Output of a DFT surrogate

Crystal; Symmetry; Functional; Reflectance (dip in reflectance) [%]
orthorhombic La2NiRh; #38; ML-DFT-r2SCAN; 53
Cu2ZnAu; P4/mmm; ML-DFT-r2SCAN; 49
trigonal Mg4Pd2Zn3; #164; ML-DFT-r2SCAN; 58
BaLaZr2Al4; Pnma; ML-DFT-r2SCAN; 50
cubic Sr6Ru2O; #225; ML-DFT-r2SCAN; 41
rhombohedral Ca2Pd3Ga2; #160; ML-DFT-r2SCAN; 40
cubic ZrOsCuAl; #216; ML-DFT-r2SCAN; 40
orthorhombic TbHfNb2GeC; #62; ML-DFT-r2SCAN; 44